Surrogate-model predictions

estimated HSE06 run on monoclinic HfO2, O vacancy beside a P_O substitution finished: reaction energy gain for P_O(+5) + v_O(+2) → P_O–v_O(+7) = -1.29 eV